{"compound": "cubic pyrochlore scandium digermanate", "method": "ML-r2SCAN meta-GGA", "CBM effective mass [mₑ]": 2.54}